According to ML-DFT (r2SCAN), Al₂Hg₅Te₈ in I4̄m2, no. 119 has an electron polaron mass of 0.069 m_e.

According to ML-DFT (r2SCAN), C8H5BrO3 in P21/c has an electron polaron mass of 6.7 m_e.

According to ML-DFT (r2SCAN), Ga₄CdErClO₆ in P4/mmm, no. 123 has an electron polaron mass of 0.60 m_e.

At the ML-r2SCAN+rVV10 and r2SCAN level, Mo₅Cl₄O₁₀F₆ in Cc, no. 9 shows an electron polaron mass of 5.5 m_e.

According to ML-r2SCAN+rVV10 and r2SCAN, BiOCl in P4/nmm, no. 129 has an electron polaron mass of 0.52 m_e.

According to ML-DFT (r2SCAN), AsON in I2₁2₁2₁, no. 24 has an electron polaron mass of 0.67 m_e.

At the ML-r2SCAN+rVV10 and r2SCAN level, Be₂Mg₄Te₃O₃ in Cm, no. 8 shows an electron polaron mass of 0.44 m_e.

According to ML-DFT (r2SCAN), AlCo₄CuSe₈ in F4̄3m, no. 216 has an electron polaron mass of 0.67 m_e.

According to ML-DFT (r2SCAN), Mg₃In₂SiPb₆S₁₂ in R3m, no. 160 has an electron polaron mass of 0.47 m_e.

According to ML-DFT (r2SCAN), ErBi2O4F in P4/mmm has an electron polaron mass of 0.397 m_e.

At the ML-DFT (r2SCAN) level, Ba2SnO4 in P21/c shows an electron polaron mass of 0.73 m_e.

At the ML-r2SCAN+rVV10 and r2SCAN level, NaGdSe2 in R-3m shows an electron polaron mass of 0.79 m_e.

At the ML-DFT (r2SCAN) level, Ga₄GeO₈ in C2/m, no. 12 shows an electron polaron mass of 0.360 m_e.

According to ML-DFT (r2SCAN), GdTm3S6 in P21/m has an electron polaron mass of 0.97 m_e.

According to ML-r2SCAN+rVV10 and r2SCAN, In₂ZnOSe₃ in P1, no. 1 has an electron polaron mass of 0.149 m_e.

At the ML-DFT (r2SCAN) level, ZrSn2Te2Se4 in P42/mmc shows an electron polaron mass of 0.334 m_e.